tetragonal ordered ZrGa0.75Al0.25 (P4/mmm) was studied in ML-DFT (r2SCAN), where its ν equals 0.29.
Within ML-DFT (r2SCAN), tetragonal LaAl2Ni2Au3 (I4/mcm) is found to have a ν of 0.36.
tetragonal AuRu (P4/mmm) was studied in ML-DFT (r2SCAN), where its ν equals 0.35.
Within ML-DFT (r2SCAN), monoclinic FeHfSi2Se7 (C2) is found to have a ν of 0.25.
Within ML-DFT (r2SCAN), orthorhombic La2PdAuZn4 (Amm2) is found to have a ν of 0.36.
Within ML-DFT (r2SCAN), tetragonal ZrRh3Sn2 (P4/mmm) is found to have a ν of 0.36.
orthorhombic Y2CrP3 (Immm) was studied in ML-DFT (r2SCAN), where its ν equals 0.22.
Within ML-DFT (r2SCAN), Ca6SnNb4O18 (R-3m) is found to have a ν of 0.27.